Machine-learning estimates, not calculations

Q: What does ML-predicted HSE06 give for Al on Hf's site next to Lu on Hf's site in monoclinic HfO2 (P21/c)?
A: The binding energy at E_F = mid-gap is -0.01 eV.

Task: estimate the estimated HSE06 hybrid DFT result for a defect pair of a vanadium interstitial defect and O-site F in wurtzite ZnO.
Answer: association energy for (F_O-vanadium_i)[0] from F_O[+1] + vanadium_i[+1] + 2 e⁻ (energy cost of separating the pair) -0.35 eV

Q: What does ML-predicted HSE06 give for Bi on Si's site next to Ga on Si's site in 3C-SiC?
A: The binding energy (positive if they attract) (Fermi level at mid-gap) is 0.43 eV.

Task: estimate the estimated HSE06 result for the F_O-Co_i pair in monoclinic ZrO2 (P21/c).
Answer: complex binding energy with E_F at the conduction band's bottom 0.49 eV

Task: estimate the surrogate HSE06 result for P on O's site next to Si on Al's site in theta-Al2O3 (remark: shallow levels aren't counted).
Answer: position of the +4/+2 level above the VBM 0.78 eV

Q: What does ML-predicted HSE06 give for interstitial Co in the first coordination shell of a single Pt atom replacing Ge in germanium?
A: The complex binding energy, Pt_Ge(-1) + Co_i(+1) → Pt_Ge–Co_i(0) is 0.76 eV.

Q: What does ML-predicted HSE06 give for the 1NN complex of Ba occupying one Ga site with Li at a site normally held by Ga in alpha-GaN?
A: The binding energy (positive if they attract) (Ba_Ga(0) + Li_Ga(-1) → Ba_Ga–Li_Ga(-1)) is 1.35 eV.

Task: estimate the estimated r2SCAN result for migration of interstitial Pd in YOF (R-3m) (rhombohedral, charge +2).
Answer: migration energy 1.95 eV

Task: estimate the ML-predicted HSE06 result for C on Ga's site next to interstitial Ni in β-Ga2O3.
Answer: binding energy of the complex formed via C_Ga(+1) + Ni_i(0) + 2 e⁻ → C_Ga–Ni_i(-1) 1.34 eV

Q: What does ML-predicted HSE06 give for the 1NN complex of P on the La sublattice with a single C interstitial in rhombohedral LaAlO3 (R-3c) (remark: shallow levels aren't counted)?
A: The transition level above valence band (0/-1) is 3.92 eV.

Q: What does ML-estimated HSE06 give for a complex of S at an O site and a V_Ga vacancy in crystalline InGaZnO4, with Ga and Zn ordered in rows?
A: The binding energy (attraction positive) for S_O(0) + v_Ga(-3) → S_O–v_Ga(-3) is 0.75 eV.

Task: estimate the ML-predicted HSE06 result for Mn substituting C and migrating via a C vacancy in the 0 charge state in C (diamond-cubic).
Answer: kinetic barrier to long-range diffusion 7.18 eV

Task: estimate the surrogate HSE06 result for Cr on interstitial sites with charge 0 in BN (hexagonal).
Answer: migration barrier 0.24 eV

Q: What does surrogate r2SCAN give for Si migration by the interstitial mechanism in CdTe (F-43m) (zinc-blende, charge 0)?
A: The migration barrier is 0.5 eV.

Q: What does ML-r2SCAN give for Be migration by the vacancy mechanism in Pt (Fm-3m) (fcc, on Pt's site, paired with a vacancy of Pt)?
A: The migration energy is 0.8 eV.

Task: estimate the surrogate HSE06 result for As on the N site paired with a Nb atom occupying a Si site in β-Si3N4 (P63/m).
Answer: binding energy of the neutral pair 0.62 eV